Approximate values from a learned model (not first-principles results):

Crystal & Symmetry & Functional & Compression modulus [GPa] \\
\hline
RhPt8 & No. 139 & ML-r²SCAN & 269 \\
CeBaLiSe3 & No. 63 & ML-r2SCAN+rVV10 & 42.5 \\
Mn2Bi3O7 & No. 4 & ML-r2SCAN+U & 53 \\
Ag5Co2Fe3Ge5O20 & No. 148 & ML-r2SCAN+U & 140 \\
Hg4PoTe3 & No. 8 & ML-r2SCAN+rVV10 & 34.1 \\
Hf3N2Te & No. 164 & ML-r²SCAN & 179 \\
Mg3TaNi8 & R3m & ML-r²SCAN & 164 \\
NSi8O & No. 166 & ML-r²SCAN & 109 \\
CsTa2Mo7Si18C2Ca34 & No. 38 & ML-r²SCAN & 45.1 \\
CuSr6Ir & C2/c & ML-r²SCAN & 17.2 \\
Nb2MgCu2O8 & No. 12 & ML-r2SCAN+U & 124 \\
Dy3Al4 & Immm & ML-r²SCAN & 70 \\
Cu16In3Zn8Zr6 & No. 174 & ML-r²SCAN & 129 \\
NaSn & I41/acd & ML-r²SCAN & 21.5 \\
ZrCaTl2Te4 & No. 15 & ML-r²SCAN & 32.4 \\
PtMn2Sb6 & No. 12 & ML-r²SCAN & 65 \\